Formula & Space group & Functional & DOS at E$_F$ with SOC [per eV per atom] \\
\hline
Ge1 Ir1 Rh1 Sc1 & I-4m2 & ML-r2SCAN & 0.25 \\